Machine-learning estimates, not calculations

When Fm3̄m AcH₂ (110) grown on Pm3̄m TiRu (100) is calculated with surrogate r²SCAN+rVV10, the work of separation is 2.5 J/m².
When I4/mcm Cr5B3(112) on I4/mcm Mo5Ge3(110) is calculated with surrogate r²SCAN+rVV10, the work of separation is 4.8 J/m².
We ran surrogate r²SCAN+rVV10 on P21212 Pd7Se4(110) on R-3m Ti8C5(0001) and found that its work of separation is 4.3 J/m².